# Machine-learning estimates for real and hypothetical materials (not simulated directly)

Crystal & Symmetry & Functional & Result \\
\hline
Sc₂Zn₂Ni₃ & #65 & ML-DFT (r2SCAN) & bulk modulus 114 GPa \\
YNi₂Sn & #51 & ML-DFT (r2SCAN) & plasma frequency 3.88 eV \\